Estimates, from a fitted model

ML-estimated bulk modulus [IrB4] = 291 gigapascals